Surrogate-model predictions

Formula & Theory & Remark & Result \\
\hline
bcc Mo(110) with a L12 VRh$_{3}$(110) overlayer & estimated r²SCAN+rVV10 & - & ideal work of separation (W$_{sep}$) 4.99 J/m2 \\
trigonal BaZnO$_{2}$(0001) with an α-Al(111) overlayer & estimated r²SCAN+rVV10 & this method failed a lab check: work of separation & ideal work of separation (W$_{sep}$) 1.26 J/m2 \\
cubic Cs$_{2}$GeF$_{6}$(111) with a chalcopyrite AgGaTe$_{2}$(103) overlayer & estimated r²SCAN+rVV10 & - & ideal work of separation (W$_{sep}$) 0.14 J/m2 \\
bcc Mo(110) with a hexagonal Tb(10$\bar{1}$0) overlayer & estimated r²SCAN+rVV10 & - & ideal work of separation (W$_{sep}$) 3.37 J/m2 \\
Re(0001) on TiSi2(111) (C54 structure) & estimated r²SCAN+rVV10 & this method has passed no lab check, and failed one on pairs that react & separation work 3.91 J/m2 \\
CrB-type NiB(110) with a cubic LaH$_{2}$(110) overlayer & estimated r²SCAN+rVV10 & - & ideal work of separation (W$_{sep}$) 2.76 J/m2 \\
orthorhombic W$_{2}$C(010) with a cubic LaRh$_{2}$(111) overlayer & estimated r²SCAN+rVV10 & - & ideal work of separation (W$_{sep}$) 3.78 J/m2 \\
Mo(110) on Ti2N(101) (anti-rutile structure) & estimated r²SCAN+rVV10 & this method has passed no lab check, and failed one on pairs that react & separation work 3.79 J/m2 \\